Estimated by a model fitted to DFT

According to ML-predicted r2SCAN, the Fe_Zn–V_Zn complex in the -3 charge state in ZnSe [F-43m] (zinc-blende) has a rate-limiting migration barrier of 1.27 eV. At the ML-estimated HSE06 level, Pd on Ge's site next to interstitial O in alpha-Ge shows a binding energy (Fermi level at the conduction band's bottom) of 0.36 eV.